Surrogate-model predictions

* polar orthorhombic HfO2 (Pca21), nearest-neighbor pair of Re in place of one Hf atom and a Nb atom occupying a Hf site: ML-HSE06 (remark: shallow levels aren't counted) +1/0 thermodynamic level (from VBM) 3.83 eV
* 4H-SiC (P63mc), C on Si's site next to Pd on Si's site: ML-estimated HSE06 (remark: shallow levels aren't counted) transition level above valence band (0/-1) 1.21 eV
* crystalline InGaZnO4, with Ga and Zn ordered in rows, Al_Ga-Na_Zn complex: estimated HSE06 (remark: shallow levels aren't counted) transition level for +1/0 relative to the VBM 0.15 eV
* α-quartz GeO2 (P3121), Mn on Ge's site next to W on Ge's site: ML-HSE06 (remark: shallow levels aren't counted) ε(+3/+2) above the valence band maximum 0.68 eV
* α-Al2O3, iron at an aluminum site paired with a Nb_Al substitution: estimated HSE06 (remark: shallow levels aren't counted) ε(+3/+2) above the valence band maximum 0.29 eV
* monoclinic ZrO2, Be substituting for Zr next to an extra, interstitial F atom: estimated HSE06 (remark: shallow levels aren't counted) ε(-1/-3) − E_V 2.29 eV
* bulk 2H-WS2, Br on S's site next to interstitial H: surrogate HSE06 (remark: shallow levels aren't counted) ε(+2/0) referenced to the valence band edge 0.46 eV
* Hf0.5Zr0.5O2 in hafnia's polar orthorhombic form, with Hf and Zr in alternate (001) planes, La at a Zr site paired with a Lu_Zr substitution: ML-estimated HSE06 (remark: shallow levels aren't counted) position of the +1/0 level above the VBM 0.61 eV
* wurtzite AlN (P63mc), Li on Al's site next to interstitial N: ML-HSE06 (remark: shallow levels aren't counted) (0/-1) level measured from the valence band maximum 1.96 eV